Learned estimates of DFT results:

When P63/mmc K3P(0001) on Cmcm CaSO4(010) is calculated with ML-r2SCAN+rVV10 with HSE06 band edges, the barrier height for holes going from the film to the substrate is 6.07 eV. We ran ML-DFT-HSE06 on Cd_Ag in fischesserite (Ag3AuSe2) (remark: further charges may be stable) and found that its (+1/0) donor level above the valence band is 0.89 eV. When a dilute Ge impurity in zirconium (Zr) [P6/mmm, no. 191] is calculated with ML-DFT-r2SCAN, the heat of solution ΔH_sol from the pure element is -1.08 eV. When CsPt(P2O7)F [P21, no. 4] is calculated with ML-DFT-r2SCAN, the ε_s is 5.74.